Surrogate-model predictions

[estimated HSE06] diamond-cubic Ge in Fd-3m, interstitial N with Sn substituting for Ge as its nearest neighbour: binding energy (positive if they attract) (Sn_Ge(0) + N_i(0) → Sn_Ge–N_i(0)) = 0.2 eV
[ML-HSE06] cubic GaAs, nearest-neighbor pair of a nitrogen atom at an interstitial site and zinc in place of one gallium atom (remark: shallow levels aren't counted): transition level above valence band (0/-1) = 0.75 eV
[ML-predicted HSE06] 3C-SiC in F-43m, 1NN complex of the H interstitial with the S_C substitutional defect: binding energy for all-neutral constituents = 2.41 eV
[ML-HSE06] h-BN in P63/mmc, C_N-Zn_B complex (remark: shallow levels aren't counted): transition level below conduction band (-1/-2) = 1.6 eV
[estimated r2SCAN] ZnSe, Sn(Zn) diffusing via V(Zn) with charge -2, zinc-blende: migration enthalpy = 1.62 eV
[estimated r2SCAN] ZrO2, interstitial Na atom with charge +1, tetragonal: kinetic barrier to long-range diffusion = 2.11 eV
[surrogate HSE06] zinc-blende AlAs, extra H atom between lattice sites immediately neighbouring the Cu_Al substitutional defect: binding energy (Fermi level at mid-gap) = 1.4 eV
[surrogate HSE06] polar orthorhombic HfO2, Al_Hf-Fe_i pair: binding energy associated with Al_Hf(0) + Fe_i(+3) → Al_Hf–Fe_i(+3) = 1.75 eV
[surrogate HSE06] zinc-blende GaSb, N on Sb's site next to Ta on Ga's site: binding energy (positive if they attract) (Fermi level at the conduction band's bottom) = 0.41 eV
[ML-predicted HSE06] alpha-Al2O3 in R-3c, Fe_Al substitutional defect immediately neighbouring the H interstitial: Fermi-level-dependent binding energy at the conduction band's bottom = -0.2 eV
[ML-HSE06] molybdenite (MoS2) in P63/mmc, Ca on Mo's site next to Ti on Mo's site (remark: shallow levels aren't counted): 0/-1 thermodynamic level (from VBM) = 0.14 eV
[ML-HSE06] crystalline InGaZnO4, with Ga and Zn ordered in rows, Si_O-Y_In complex (remark: shallow levels aren't counted): position of the +4/+2 level above the VBM = 1.47 eV
[surrogate HSE06] wurtzite AlN, single Sn atom replacing Al immediately neighbouring Be substituting for Al (remark: shallow levels aren't counted): +1/0 level, VBM-referenced = 0.46 eV
[ML-HSE06] HfZrO4 in Pc, N on the O sublattice adjacent to an extra Be atom between lattice sites, an ordered alloy: binding energy (positive if they attract) (Fermi level at the conduction band's bottom) = -0.02 eV
[surrogate r2SCAN] InP in F-43m, Cl hopping via vacancies, zinc-blende, on P's site, paired with a vacancy of P, charge +3: migration barrier = 2.21 eV
[surrogate HSE06] wurtzite ZnO in P63mc, Cu replacing a Zn atom next to a Cu_i interstitial: binding energy (Fermi level at the valence band's top) = 0.24 eV
[estimated HSE06] anatase TiO2, substitutional magnesium on the titanium sublattice beside an I_O substitution: binding energy (positive if they attract) (I_O(+1) + Mg_Ti(-2) → I_O–Mg_Ti(-1)) = 0.63 eV
[surrogate r2SCAN] α-quartz SiO2, mobile interstitial I, q = +1: migration energy = 0.55 eV
[ML-HSE06] rhombohedral LaAlO3 in R-3c, substitutional Br on the O sublattice next to Ti replacing a La atom (remark: shallow levels aren't counted): transition level for +1/0 relative to the VBM = 4.35 eV
[ML-estimated r2SCAN] TaN, Co_N with a neighbouring V_N, WC-type: hopping barrier for long-range diffusion = 4.66 eV
[ML-HSE06] 2H-WSe2 in P63/mmc, Na_W-Ta_W pair: stabilization energy of the pair in Na_W(+1) + Ta_W(-1) + h⁺ → Na_W–Ta_W(+1) = 0.81 eV
[estimated HSE06] beta-Si3N4, nearest-neighbor pair of a V_Si vacancy and Sc replacing a Si atom: association energy for Sc_Si(-1) + v_Si(0) → Sc_Si–v_Si(-1) = 1.01 eV
[ML-HSE06] cubic Y2O3 in Ia-3, nitrogen atom occupying an oxygen site paired with a nitrogen atom at an interstitial site: binding energy (positive if they attract) (N_O(-1) + N_i(-2) → N_O–N_i(-3)) = -0.44 eV
[surrogate HSE06] wurtzite GaN, first-neighbour pair formed by substitutional Ba on the Ga site and Br occupying one N site: charge-conserving binding energy for Ba_Ga(-1) + Br_N(+2) → Ba_Ga–Br_N(+1) = 1.31 eV